Calculated results with some random noise added

compound & symmetry & case & theory & +1/0 transition level relative to the CBM (downward) [eV] \\
\hline
diamond-cubic Ge & Fd-3m & one C atom in place of a host Ge atom in the first coordination shell of a single Bi atom replacing Ge & approximate HSE06 & 0.24 \\